Estimates for ideal, clean interfaces

cubic PtAs2(100) deposited on cubic MgO(100)
functional: ML-predicted r2SCAN+rVV10
W_sep: 0.6 J/m^2

CuZn(110)/Ti-terminated Ti2GaC(0001) interface
functional: ML-predicted r2SCAN+rVV10
remark: this method has passed no lab check, and failed one on pairs that react
W_sep: 4 J/m^2

tetragonal Cu2HgGeS4(001) deposited on tetragonal AlInP2(100) [zincblende (110)]
functional: ML-predicted r2SCAN+rVV10
W_sep: 0.6 J/m^2

Fm-3m TbN(100) on Pnma BaBr2(100)
functional: ML-predicted r2SCAN+rVV10
W_sep: 0.4 J/m^2

orthorhombic PdGe(011) deposited on tetragonal MgGeAs2(100)
functional: ML-predicted r2SCAN+rVV10
remark: this method failed a lab check: work of separation
W_sep: 1.4 J/m^2

cubic LuS(100) deposited on tetragonal IrO2(100)
functional: ML-predicted r2SCAN+rVV10
W_sep: 3.9 J/m^2

W(110) on Ti-ended PbTiO3(100) (tetragonal perovskite structure)
functional: ML-predicted r2SCAN+rVV10
remark: this method failed a lab check: a work of adhesion's change between two substrates
W_sep: 2.4 J/m^2

orthorhombic CaAg(010) deposited on cubic CoGa(111)
functional: ML-predicted r2SCAN+rVV10
W_sep: 2.3 J/m^2

W(110) (Pm-3n) deposited on rhombohedral GaBO3(10-11)
functional: ML-predicted r2SCAN+rVV10
remark: this method failed a lab check: work of separation
W_sep: 2 J/m^2

cubic HfN(100) deposited on cubic Au(110)
functional: ML-predicted r2SCAN+rVV10
W_sep: 2.5 J/m^2

cubic Na(110) deposited on hexagonal Tl(10-11)
functional: ML-predicted r2SCAN+rVV10
W_sep: 0.8 J/m^2

cubic Pd(110) deposited on cubic NiSi2(111)
functional: ML-predicted r2SCAN+rVV10
W_sep: 4.2 J/m^2

hexagonal TaSi2(0001) deposited on tetragonal Cu2S(101)
functional: ML-predicted r2SCAN+rVV10
remark: this method failed a lab check: work of separation
W_sep: 2 J/m^2

cubic Ir(111) deposited on hexagonal LaZn5(0001)
functional: ML-predicted r2SCAN+rVV10
W_sep: 4.3 J/m^2

orthorhombic BaMgF4(010) deposited on SiO2(100) (I-42d)
functional: ML-predicted r2SCAN+rVV10
W_sep: 1.4 J/m^2

orthorhombic Ca2SnO4(010) deposited on hexagonal K3As(0001)
functional: ML-predicted r2SCAN+rVV10
W_sep: 1.2 J/m^2

hexagonal SrP(10-10) deposited on cubic ZnGa2O4(110)
functional: ML-predicted r2SCAN+rVV10
W_sep: 1.9 J/m^2

cubic Pd(111) deposited on cubic YNi2(111)
functional: ML-predicted r2SCAN+rVV10
W_sep: 4.1 J/m^2

P42/mnm Ti2N(110) on I-42d CuBS2(101)
functional: ML-predicted r2SCAN+rVV10
remark: this method failed a lab check: work of separation
W_sep: 3.3 J/m^2

Ir(001)/LaGaO3(120) interface
functional: ML-predicted r2SCAN+rVV10
remark: this method failed a lab check: a work of adhesion's change between two substrates
W_sep: 1.8 J/m^2

orthorhombic CaBr2(110) deposited on tetragonal Cu2HgGeS4(110)
functional: ML-predicted r2SCAN+rVV10
W_sep: 0.4 J/m^2

orthorhombic AgCu2PS4(110) deposited on orthorhombic Ag2GeS3(110)
functional: ML-predicted r2SCAN+rVV10
W_sep: 0.3 J/m^2

orthorhombic Zr2Se(100) deposited on tetragonal HfH2(101)
functional: ML-predicted r2SCAN+rVV10
W_sep: 1.8 J/m^2

In(101)/ZnTiO3(10−14) interface
functional: ML-predicted r2SCAN+rVV10
remark: this method failed a lab check: a work of adhesion's change between two substrates
W_sep: 0.6 J/m^2